These calculated values have been blurred a little, so none is exact.

With the approximate r2SCAN functional, the lowest energy found relative to the nearest-neighbour configuration for defects 4.76 Å apart in charge state -1 for Ta on Sn's site next to Zn on Sn's site in rutile SnO2 (P42/mnm) works out to about 0.82 eV.
The approximate r2SCAN functional places the lowest energy found relative to the nearest-neighbour configuration for defects 3.85 Å apart in charge state 0 for La on Al's site next to La on Al's site in α-Al2O3 (R-3c) at 1.17 eV.
[approximate r2SCAN] The lowest energy found relative to the nearest-neighbour configuration for defects 4.47 Å apart in charge state -3 for a pair made of an Al dopant on a Zr site and a C dopant on an O site in monoclinic HZO (Pc, an ordered alloy) is about -0.3 eV.
Property: lowest energy found relative to the nearest-neighbour configuration for defects 4.34 Å apart in charge state +1; system: F on O's site next to Ga on In's site in bixbyite In2O3 (Ia-3); approximate r2SCAN value: 0.2 eV.
For O on N's site next to Sc on Al's site in wurtzite AlN (P63mc), the lowest energy found relative to the nearest-neighbour configuration for defects 3.08 Å apart in charge state +1 expected from approximate r2SCAN is about 0.32 eV.
For the lowest energy found relative to the nearest-neighbour configuration for defects 3.73 Å apart in charge state -1 for a pair made of a Be dopant on a Ga site and a P dopant on a N site in gallium nitride (remark: Be_Ga–P_N can rearrange into a lower defect), the approximate r2SCAN value is about 0.6 eV.
What does approximate r2SCAN give for the lowest energy found relative to the nearest-neighbour configuration for defects 4.54 Å apart in charge state 0 of a pair made of a Sn dopant on a Hf site and a Zr dopant on a Hf site in m-hafnium oxide? 0.1 eV.
With the approximate r2SCAN functional, the lowest energy found relative to the nearest-neighbour configuration for defects 3.74 Å apart in charge state 0 for a pair made of a C dopant on a N site and a Si dopant on a Ga site in gallium nitride works out to about 0.39 eV.
The approximate r2SCAN result for the lowest energy found relative to the nearest-neighbour configuration for defects 4.25 Å apart in charge state -3 of a pair made of a F dopant on an O site and a Zr-site vacancy in zircon-type ZrSiO₄ is 0.9 eV.
We consider a pair made of a C dopant on a N site and a Zn dopant on an Al site in aluminum nitride, for which the approximate r2SCAN lowest energy found relative to the nearest-neighbour configuration for defects 3.08 Å apart in charge state -2 is about -0.14 eV.
As for a pair made of a F dopant on an O site and a Sr dopant on a Zr site in m-zirconia, the lowest energy found relative to the nearest-neighbour configuration for defects 3.75 Å apart in charge state -1 with approximate r2SCAN comes out at about 0.48 eV.
Here the lowest energy found relative to the nearest-neighbour configuration for defects 3.85 Å apart in charge state 0 for a pair made of a substitutional Ga atom and a substitutional N atom in silicon is given by approximate r2SCAN as about 0.6 eV.
With approximate r2SCAN, the lowest energy found relative to the nearest-neighbour configuration for defects 4.27 Å apart in charge state -1 for a pair made of a Hf dopant on a Zr site and a N dopant on an O site in monoclinic zirconia is 0.00 eV.
As for Mg on Ga's site next to P on N's site in wurtzite GaN (P63mc) (remark: Mg_Ga–P_N can rearrange into a lower defect), the lowest energy found relative to the nearest-neighbour configuration for defects 3.74 Å apart in charge state -1 with approximate r2SCAN comes out at about -0.32 eV.
Going by approximate r2SCAN, the lowest energy found relative to the nearest-neighbour configuration for defects 3.61 Å apart in charge state +3 for a pair made of a P dopant on a Si site and a S dopant on a C site in 4H-silicon carbide should be -0.39 eV.
